Predictions of a model fitted to DFT

Q: What does ML-r²SCAN give for TlRu(WO4)2 (R-3)?
A: The effective hole mass parallel to the ab plane is 4 mₑ.

Task: estimate the ML-r²SCAN+U result for B₇Ca₃FO₁₃ (R3c, No. 161).
Answer: effective hole mass parallel to the ab plane 14 mₑ

Task: estimate the ML-r²SCAN+rVV10 result for Br₄Cs₂I₂Nb (I4/mmm, No. 139).
Answer: effective hole mass parallel to the ab plane 5 mₑ

Q: What does ML-r²SCAN give for CoCu₂GeS₄ (I4̄, No. 82)?
A: The effective hole mass parallel to the ab plane is 1.1 mₑ.

Q: What does ML-r²SCAN give for O₆Pb₄Pd (R3̄c, No. 167)?
A: The effective hole mass parallel to the ab plane is 1.8 mₑ.

Q: What does ML-r²SCAN+U give for BaCu₂O₅Sn (P4/mmm, No. 123)?
A: The effective hole mass parallel to the ab plane is 1.3 mₑ.

Q: What does ML-r²SCAN+rVV10 give for ClIn₃S₃Te (R3m, No. 160)?
A: The effective hole mass parallel to the ab plane is 0.8 mₑ.

Task: estimate the ML-r²SCAN+U result for Mn3VSb2(PO4)6 (R3).
Answer: effective hole mass parallel to the ab plane 12 mₑ

Task: estimate the ML-r²SCAN result for KN₂Nb (R3̄m, No. 166).
Answer: effective hole mass parallel to the ab plane 0.4 mₑ

Task: estimate the ML-r²SCAN result for F₆NaRb₂Sn (I4/m, No. 87).
Answer: effective hole mass parallel to the ab plane 10 mₑ

Task: estimate the ML-r²SCAN result for As₂Cs₃O₈Y (P3̄m1, No. 164).
Answer: effective hole mass parallel to the ab plane 9 mₑ

Q: What does ML-r²SCAN+rVV10 give for Cl₄Cs₂Pd (P4/mmm, No. 123)?
A: The effective hole mass parallel to the ab plane is 12 mₑ.

Task: estimate the ML-r²SCAN result for Cu₃Li₄MoO₈ (R3̄m, No. 166).
Answer: effective hole mass parallel to the ab plane 2.5 mₑ

Task: estimate the ML-r²SCAN+rVV10 result for Br₄GeKRb (I4mm, No. 107).
Answer: effective hole mass parallel to the ab plane 0.10 mₑ

Q: What does ML-r²SCAN+rVV10 give for RbAlPo2 (I4/mcm)?
A: The effective hole mass parallel to the ab plane is 0.7 mₑ.

Q: What does ML-r²SCAN give for K18Na6ZnCd3F32 (P-31m)?
A: The effective hole mass parallel to the ab plane is 28 mₑ.

Task: estimate the ML-r²SCAN+U+rVV10 result for CrH₈N₂O₈P₂ (P4bm, No. 100).
Answer: effective hole mass parallel to the ab plane 12 mₑ

Q: What does ML-r²SCAN give for RaGa2O4 (P6322)?
A: The effective hole mass parallel to the ab plane is 9 mₑ.

Task: estimate the ML-r²SCAN result for LaN₂SeV (R32, No. 155).
Answer: effective hole mass parallel to the ab plane 0.9 mₑ

Task: estimate the ML-r²SCAN result for AgAsS₂ (R3̄, No. 148).
Answer: effective hole mass parallel to the ab plane 2.2 mₑ

Q: What does ML-r²SCAN give for Al2SiTe (I-42d)?
A: The effective hole mass parallel to the ab plane is 0.5 mₑ.

Task: estimate the ML-r²SCAN+rVV10 result for AlKPo₂ (I4/mcm, No. 140).
Answer: effective hole mass parallel to the ab plane 0.6 mₑ

Q: What does ML-r²SCAN give for La₂Na₂O₁₀Zr₃ (I4/mmm, No. 139)?
A: The effective hole mass parallel to the ab plane is 2.5 mₑ.

Q: What does ML-r²SCAN give for Ba3Ta6Ti4S26 (P-62m)?
A: The effective hole mass parallel to the ab plane is 2.7 mₑ.

Q: What does ML-r²SCAN+rVV10 give for MgCl2 (P-3m1)?
A: The effective hole mass parallel to the ab plane is 4 mₑ.

Task: estimate the ML-r²SCAN result for GaLiMg₂S₄ (I4̄2m, No. 121).
Answer: effective hole mass parallel to the ab plane 1.7 mₑ

Q: What does ML-r²SCAN+U give for BiCrFe₂O₆ (R3, No. 146)?
A: The effective hole mass parallel to the ab plane is 2.7 mₑ.

Task: estimate the ML-r²SCAN+U+rVV10 result for Br₆CrCsSr (P312, No. 149).
Answer: effective hole mass parallel to the ab plane 9 mₑ

Q: What does ML-r²SCAN+rVV10 give for CsCaSe4 (P4/nbm)?
A: The effective hole mass parallel to the ab plane is 0.4 mₑ.

Q: What does ML-r²SCAN give for F₂La₂OSe (R3̄m, No. 166)?
A: The effective hole mass parallel to the ab plane is 1.3 mₑ.

Q: What does ML-r²SCAN give for Nb₃O₁₂Sr₃Tb (R3̄m, No. 166)?
A: The effective hole mass parallel to the ab plane is 2.4 mₑ.

Task: estimate the ML-r²SCAN+rVV10 result for GdH₂I (R3̄m, No. 166).
Answer: effective hole mass parallel to the ab plane 0.23 mₑ